Surrogate-model predictions

compound  symmetry  case  method  result
rhombohedral perovskite lanthanum aluminum oxide  -  Cd_Al–Laᵢ  surrogate HSE06  binding energy E_b (positive if bound) for Fermi level at the valence band maximum -0.06 eV
HfO2  Pca21  Sn on Hf's site next to Sr on Hf's site  surrogate HSE06  binding energy E_b (positive if bound) for (Sn_Hf–Sr_Hf)[+] formed from Sn_Hf[0] + Sr_Hf[+] 0.37 eV